# Output of a DFT surrogate for known or invented materials (not simulated directly)

Within ML-r2SCAN and r2SCAN+rVV10, AgCuAl2S4 [P-6, #174] is found to have a static dielectric constant of 8.2.